{"formula": "Mg₃GaAs₃", "sg": "No. 62", "xc": "ML-HSE06", "enthalpy of formation [eV per atom]": -0.57}
{"formula": "Y₆MgAl₇", "sg": "No. 2", "xc": "ML-r2SCAN+D4", "enthalpy of formation [eV per atom]": -0.43}
{"formula": "Cs₂BaSrAl₂F₁₂", "sg": "No. 74", "xc": "ML-r2SCAN", "enthalpy of formation [eV per atom]": -3.83}
{"formula": "AlSnP₄Ru₈", "sg": "No. 157", "xc": "ML-r2SCAN", "enthalpy of formation [eV per atom]": -0.47}
{"formula": "HfTiAg4", "sg": "P4/mmm", "xc": "ML-r2SCAN", "enthalpy of formation [eV per atom]": -0.01}
{"formula": "SrCaMnSnBr₈", "sg": "No. 107", "xc": "ML-r2SCAN+U+rVV10", "enthalpy of formation [eV per atom]": -1.64}
{"formula": "Cu₃SSe₄", "sg": "No. 215", "xc": "ML-r2SCAN+rVV10", "enthalpy of formation [eV per atom]": -0.10}
{"formula": "Pt4Cu3Ga", "sg": "I4/mmm", "xc": "ML-r2SCAN", "enthalpy of formation [eV per atom]": -0.35}
{"formula": "Ni₂Cu₂Zn₃P", "sg": "No. 166", "xc": "ML-HSE06", "enthalpy of formation [eV per atom]": -0.22}
{"formula": "Be₂Pd₉Au", "sg": "No. 123", "xc": "ML-r2SCAN", "enthalpy of formation [eV per atom]": -0.22}
{"formula": "Rb₂Sn₂S₃", "sg": "No. 9", "xc": "ML-rev-vdW-DF2", "enthalpy of formation [eV per atom]": -0.83}
{"formula": "SrScO", "sg": "No. 10", "xc": "ML-r2SCAN", "enthalpy of formation [eV per atom]": -2.10}
{"formula": "YRu₂Sn₂", "sg": "No. 12", "xc": "ML-r2SCAN", "enthalpy of formation [eV per atom]": -0.35}
{"formula": "TiMn₆Si₂MoC", "sg": "No. 123", "xc": "ML-r2SCAN", "enthalpy of formation [eV per atom]": -0.23}
{"formula": "Fr₂NaYbBr₆", "sg": "No. 225", "xc": "ML-r2SCAN+rVV10", "enthalpy of formation [eV per atom]": -1.99}
{"formula": "Pd₂Au₆Al", "sg": "No. 12", "xc": "ML-r2SCAN", "enthalpy of formation [eV per atom]": -0.23}
{"formula": "C₃₂H₃₀Cu₂N₆O₆", "sg": "No. 2", "xc": "ML-r2SCAN+rVV10", "enthalpy of formation [eV per atom]": -0.16}
{"formula": "BaMg7SiSn2Ge3", "sg": "P-3m1", "xc": "ML-r2SCAN", "enthalpy of formation [eV per atom]": -0.31}
{"formula": "Mg₈ScCu₃Pd₁₁", "sg": "No. 129", "xc": "ML-r2SCAN", "enthalpy of formation [eV per atom]": -0.62}
{"formula": "Cs₂KBr", "sg": "No. 46", "xc": "ML-r2SCAN", "enthalpy of formation [eV per atom]": -0.94}
{"formula": "SrSnSc₂S₆", "sg": "No. 12", "xc": "ML-r2SCAN", "enthalpy of formation [eV per atom]": -1.73}
{"formula": "La₃Ir₄P₄", "sg": "No. 71", "xc": "ML-r2SCAN", "enthalpy of formation [eV per atom]": -1.22}
{"formula": "Ba₂GdGaS₅", "sg": "No. 2", "xc": "ML-r2SCAN+rVV10", "enthalpy of formation [eV per atom]": -2.08}
{"formula": "PdCu3O6", "sg": "R-3m", "xc": "ML-r2SCAN+U+rVV10", "enthalpy of formation [eV per atom]": -0.51}